MoNSeO7(100) surface (space group P-1, #2)
functional: ML-r2SCAN meta-GGA
surface energy: 0.1 J/m²